Surrogate-model predictions

c-Si, Ag substituting for Si paired with Al in place of one Si atom by ML-HSE06 -> equilibrium binding energy at mid-gap 0.8 eV
monoclinic HfO2 (space group P21/c), As on O's site next to Mo on Hf's site by ML-estimated HSE06 (remark: shallow levels aren't counted) -> +3/+1 charge-state transition energy above the VBM 1.66 eV
wurtzite AlN (space group P63mc), complex of substitutional titanium on the aluminum sublattice and a nickel atom at an interstitial site by ML-predicted HSE06 (remark: shallow levels aren't counted) -> transition level for +3/+2 relative to the VBM 0.4 eV
Hf0.5Zr0.5O2 in hafnia's polar orthorhombic form, with Hf and Zr in alternate (001) planes, one Si atom in place of a host Zr atom paired with one Ca atom in place of a host Hf atom at nearest-neighbour distance by ML-estimated HSE06 -> energy released by the reaction Ca_Hf(0) + Si_Zr(0) → Ca_Hf–Si_Zr(0) 1.24 eV
rhombohedral LaAlO3, Be substituting for Al paired with C at a La site by ML-HSE06 -> stabilization energy of the pair in Be_Al(-1) + C_La(-5) → Be_Al–C_La(-6) -0.39 eV
diamond, Cl on C's site next to F on C's site by ML-predicted HSE06 (remark: shallow levels aren't counted) -> transition level above valence band (+3/+2) 0.05 eV
zinc-blende GaAs (space group F-43m), vacancy left by a missing As atom adjacent to interstitial Co by ML-estimated HSE06 -> binding energy with pair and constituents neutral 1.94 eV
α-Al2O3, Mn substituting for Al and the Cr_i defect on neighbouring sites by surrogate HSE06 (remark: shallow levels aren't counted) -> +4/+3 charge-state transition energy above the VBM 0.77 eV
low quartz (SiO2), 1NN complex of a single Li atom replacing Si with a single Li interstitial by ML-predicted HSE06 -> binding energy in the neutral charge state 7.71 eV
cubic InP (space group F-43m), W occupying one In site and the N interstitial side by side by ML-estimated HSE06 -> energy lowering upon pairing, W_In(+1) + N_i(-1) → W_In–N_i(0) 1.21 eV
wurtzite GaN, vacancy on the N sublattice paired with the Y-on-Ga substitution at nearest-neighbour distance by surrogate HSE06 (remark: shallow levels aren't counted) -> thermodynamic charge transition level (0/-1) from the valence band 3.1 eV
cubic Sc2O3, nearest-neighbor pair of a H atom at an interstitial site and Ge in place of one Sc atom by ML-estimated HSE06 (remark: shallow levels aren't counted) -> thermodynamic charge transition level (+2/0) from the valence band 3.22 eV
4H-SiC, complex of Hf in place of one Si atom and a Te atom occupying a Si site by ML-estimated HSE06 (remark: shallow levels aren't counted) -> +1/0 charge-state transition energy above the VBM 2.25 eV
m-ZrO2, nearest-neighbor pair of a W_Zr substitution and a tantalum atom occupying a zirconium site by estimated HSE06 -> defect-pair binding energy for Ta_Zr(0) + W_Zr(-1) + e⁻ → Ta_Zr–W_Zr(-2) 0.15 eV
fluorite-type NiSi2, Te on Si moving with a neighbouring V_Si by ML-predicted r2SCAN -> rate-limiting migration barrier 1.97 eV
bixbyite In2O3 (space group Ia-3), Ni at an interstitial site next to an empty O lattice site by estimated HSE06 -> binding energy of the pair in charge state 0 0.74 eV
wurtzite ZnO (space group P63mc), Cd on the Zn sublattice with substitutional Na on the Zn site as its nearest neighbour by ML-HSE06 -> equilibrium binding energy at mid-gap -0.01 eV
wurtzite BeO, Fe on the Be site paired with a Be vacancy with charge -4 by ML-predicted r2SCAN -> long-range migration barrier 2.06 eV
β-Ga2O3, single Ga vacancy directly beside a vacant Ga site by estimated HSE06 -> binding energy (positive if they attract) (between neutral defects) 1.65 eV
zinc-blende CdTe (space group F-43m), first-neighbour pair formed by Li on the Cd sublattice and the O-on-Te substitution by ML-predicted HSE06 -> fixed-charge binding energy for Li_Cd(-1) + O_Te(0) → Li_Cd–O_Te(-1) 0.34 eV
c-BAs, As_B-Sn_B pair by surrogate HSE06 -> binding energy with the Fermi level at the valence band's top -0.99 eV
rock-salt MgO, nearest-neighbour pair of the Ca_Mg substitutional defect and the N_O substitutional defect by ML-HSE06 -> binding energy in the neutral charge state 0.07 eV
rutile TiO2 (space group P42/mnm), Si on Ti's site next to Ta on Ti's site by ML-predicted HSE06 -> binding energy (positive if they attract) (Fermi level at mid-gap) 0.04 eV
BN (space group F-43m), single C atom replacing B and the Mg_B substitutional defect on neighbouring sites by surrogate HSE06 -> binding energy (positive if they attract) (C_B(+1) + Mg_B(-1) → C_B–Mg_B(0)) 1.15 eV
InGaZnO4 (space group P2/m), Si substituting for O next to the K_In substitutional defect, an ordered alloy by ML-predicted HSE06 -> binding energy at E_F = the conduction band's bottom -0.51 eV
diamond-cubic Ge (space group Fd-3m), tellurium atom occupying a germanium site next to an extra, interstitial fluorine atom by estimated HSE06 -> binding energy with pair and constituents neutral 1.54 eV
bixbyite Y2O3, interstitial Pd atoms, q = +1 by ML-predicted r2SCAN -> energy barrier for diffusion (excluding formation) 0.78 eV
zinc-blende SiGe (space group F-43m), S_Si substitution next to a Fe_i interstitial, an ordered alloy by ML-predicted HSE06 -> defect-pair binding energy for S_Si(0) + Fe_i(0) → S_Si–Fe_i(0) 0.54 eV
α-quartz GeO2 (space group P3121), Sc replacing a Ge atom next to substitutional Se on the O sublattice by estimated HSE06 -> complex binding energy, Sc_Ge(+1) + Se_O(+2) → Sc_Ge–Se_O(+3) 3.07 eV
zircon, ZrSiO4, In on Zr's site next to interstitial Ni by estimated HSE06 (remark: shallow levels aren't counted) -> distance of the -1/-2 level below the conduction band 0.07 eV
bulk 2H-MoS2, Ta occupying one Mo site and the Al-on-Mo substitution on neighbouring sites by estimated HSE06 -> binding energy (positive if they attract) (Al_Mo(-1) + Ta_Mo(-1) + h⁺ → Al_Mo–Ta_Mo(-1)) -0.12 eV
sinoite (Si2N2O), Cl on O's site next to a vacancy of Si by surrogate HSE06 -> binding energy (positive if they attract) (Cl_O(+1) + v_Si(-3) → Cl_O–v_Si(-2)) 4.99 eV